Estimates from a network trained on simulations for materials that may not exist

ML-r2SCAN gives AgNa₂P [P6₃/mmc, #194] a resistivity at 300 K of 53 μΩ cm.